formula & theory & remark & Young's modulus E [GPa] \\
\hline
amorphous Si-Ca-O-N (cation ratio Si:Ca = 87:13, N/(N+O) = 0.63) & ML-r2SCAN+rVV10 & a learned potential made the glass & 163 \\